None of the values below was calculated or measured; each is a machine-learned estimate of what the named method would yield. Some random noise has been added.

System: Sb on the Si sublattice in the interfacial region of TaNi$_2$ (relaxed from COD 1522278)/Si(111) (remark: an idealized interface); functional: surrogate r2SCAN; solute segregation energy (energy with the dopant at its preferred interface site less that with it in the semiconductor): about -0.9 eV.
In this work, the segregation energy (minimum dopant energy over interface sites minus its energy within the semiconductor) for the PdGa (relaxed from COD 8103055)/Si(110) interface with interstitial C (remark: an idealized interface) at the surrogate r2SCAN level is -2.31 eV.
Surrogate r2SCAN predicts the segregation energy (negative when the best interface site is more stable than a site inside the semiconductor) for Ga on the Si sublattice at the buried interface of Co (hcp)-covered Si(100) (remark: an idealized interface) to be -1.55 eV.
For a single Zn atom replacing Si at the interface between CoSi and SiGe(100) (remark: an idealized interface), the surrogate r2SCAN minimum segregation energy (interface minus semiconductor interior, at the most favourable site) is -0.9 eV.
At the surrogate r2SCAN level, the minimum segregation energy (interface minus semiconductor interior, at the most favourable site) for S at an interstitial site in the interfacial region of ScSi (CrB type)/Ge(110) (remark: an idealized interface) is -2.99 eV.
Method: surrogate r2SCAN; property: segregation energy per dopant atom; structure: the Pd_i defect at the interface of Hf$_5$Ga$_3$ (relaxed from COD 1523286) on Si(100) (remark: an idealized interface); value: -3.29 eV.
Result for one W atom in an interstitial position placed at the Au (fcc)-on-Si(110) interface (remark: an idealized interface), surrogate r2SCAN level, energy of segregation (dopant at the optimal interface site minus dopant in the semiconductor): -1.5 eV.
Applied to the Pt$_3$Sn/Ge(100) interface with the Bi-on-Ge substitution (remark: an idealized interface), surrogate r2SCAN gives the dopant segregation energy (positive if the dopant prefers the semiconductor interior to every interface site) as -1.2 eV.
The dopant segregation energy (best interface site relative to the semiconductor interior, negative if the interface is preferred) that surrogate r2SCAN assigns to one B atom in place of a host Si atom at the buried interface of Hf$_5$Si$_3$-covered SiGe(110) (remark: an idealized interface) is -0.20 eV.
Here the segregation energy (final minus initial energy as the dopant leaves the semiconductor interior for the best interface site) for one W atom in an interstitial position at the interface that SiGe(110) forms with TiAl (remark: an idealized interface) is given by surrogate r2SCAN as -2.1 eV.
For the best-site segregation energy for Mo$_3$Ge on Si(110) with an interstitial W atom at the interface (remark: an idealized interface), the surrogate r2SCAN value is -2.8 eV.
